These notes report only estimates from a machine-learned model of what the named methods would give, not calculations or measurements. Some random noise has been added.

Turning to B-ended CuAl2-type Ta2B(001) covered first with O at a dose of 5.2e14 cm^-2 and then with La(111) (remark: this method has passed no lab check, and failed one on pairs that react), the ML-estimated r2SCAN+rVV10 relaxed film-substrate work of separation amounts to about 2.2 J/m².
The ML-estimated HSE06 prediction for the binding energy (neutral pair relative to its separate neutral parts, positive if bound) of S on the Si sublattice directly beside the Ag_Si substitutional defect in SiGe, ordered as zinc blende (the real alloy is random) is 1.6 eV.
With ML-estimated r2SCAN, the relaxed adhesion energy (work per area to split the interface, minimized over which surface keeps the impurity) for the Al(111)/SrF2(110) (fluorite structure) interface with O at a dose of 2.8e14 cm^-2 (remark: not checked against measurements) is about 0.3 J/m2.
We report the ML-estimated r2SCAN work of separation (relaxed separated slabs minus the joined interface, per unit area, with the impurity on its preferred side) for the interface between Ir(001) and LiF(110) (rock salt structure) containing F at an areal density of 4.5 nm^-2 (remark: not checked against measurements) as 0.58 J/m2.
With exchange and correlation described by ML-estimated HSE06, the binding energy (cost of moving the two defects far apart, all species neutral) for the first-neighbour pair formed by Pt occupying one Ge site and an empty Si lattice site in SiGe, ordered as zinc blende (the real alloy is random) is 1.7 eV.
Entry for the Zn interstitial at the interface of amorphous SiO1.22N0.52 on Si(001) (remark: an idealized interface; a learned potential made the glass): ML-estimated r2SCAN segregation energy (negative when the best interface site is more stable than a site inside the semiconductor) = -1.3 eV.
The sequential binding energy (energy with which the preformed neutral cluster holds one further neutral interstitial) for the dopant-decorated vacancy P2V in silicon with an extra Mn atom between lattice sites attached, according to ML-estimated HSE06, is about 3.3 eV.
In ML-estimated r2SCAN, the interface segregation energy (referenced to the dopant inside the semiconductor, negative if the best interface site attracts it) associated with Ga on a host lattice site sitting between the TiGa3 (relaxed from COD 1533859) film and the Si(001) surface (remark: an idealized interface) is -1.12 eV.
The entry for an interstitial vanadium atom at the buried interface of Mg-covered Si(001) (remark: an idealized interface) records the ML-estimated r2SCAN bulk-to-interface transfer energy (dopant energy at the best interface site minus that in the semiconductor) as -1.4 eV.
The ML-estimated HSE06 result for the defect-pair binding energy of a single F atom replacing O directly beside one Mn atom in an interstitial position in Y2O3 (remark: all defects neutral) is -0.1 eV.
